Surrogate-model predictions

the rhombohedral ScAlCO(01-12)/cubic MgSe(100) interface was studied in surrogate r2SCAN+rVV10, where its work of separation (WoS) equals 0.49 J m-2.
I4/mcm Ta2Ni(110) on R-3m Bi2Te2S(0001) was studied in surrogate r2SCAN+rVV10 (remark: this method failed a lab check: work of separation), where its work of separation (WoS) equals 2.07 J m-2.